# Surrogate-model predictions for known or invented materials (not first-principles results)

We ran ML-DFT (r2SCAN) on a NbB2/AlSb (001) stack and found that its specific interfacial energy is 1.36 J m⁻².
We ran ML-DFT (r2SCAN) on WSi2 on ZnO(0001) and found that its specific interfacial energy is -0.26 J m⁻².
We ran ML-DFT (r2SCAN) on Ni2Ge on CdZnTe2(001) and found that its specific interfacial energy is 1.15 J m⁻².
We ran ML-DFT (r2SCAN) on a Ru2P/Ge (110) stack and found that its specific interfacial energy is 0.67 J m⁻².
We ran ML-DFT (r2SCAN) on a Nb4N5/Ge (111) stack and found that its specific interfacial energy is 1.58 J m⁻².
We ran ML-DFT (r2SCAN) on a Nb3Rh/Si (110) stack, with interfacial As and found that its specific interfacial energy is 0.00 J m⁻².
When TiNi2Ga on Si(110), with segregated N is calculated with ML-DFT (r2SCAN), the specific interfacial energy is -0.02 J m⁻².
We ran ML-DFT (r2SCAN) on a MgRh/ZnO (000-1) stack and found that its specific interfacial energy is -0.31 J m⁻².
When an AgZn/BeTe (001) stack is calculated with ML-DFT (r2SCAN), the specific interfacial energy is 0.60 J m⁻².
We ran ML-DFT (r2SCAN) on a PdSn4/AlGaSb2 (001) stack and found that its specific interfacial energy is 0.43 J m⁻².
When a ScCu2Ga/GaN (10-10) stack is calculated with ML-DFT (r2SCAN), the specific interfacial energy is 0.01 J m⁻².
When a HfNi2Ga/GaN (0001) stack is calculated with ML-DFT (r2SCAN), the specific interfacial energy is 1.00 J m⁻².
We ran ML-DFT (r2SCAN) on a Cr3Ge/ZnS (001) stack and found that its specific interfacial energy is 1.66 J m⁻².
We ran ML-DFT (r2SCAN) on ScIr2 on InP(001) and found that its specific interfacial energy is 0.12 J m⁻².
When a Nb2AlC/Si (110) stack is calculated with ML-DFT (r2SCAN), the specific interfacial energy is 0.28 J m⁻².
We ran ML-DFT (r2SCAN) on a Ti3Au/ZnTe (110) stack and found that its specific interfacial energy is 0.66 J m⁻².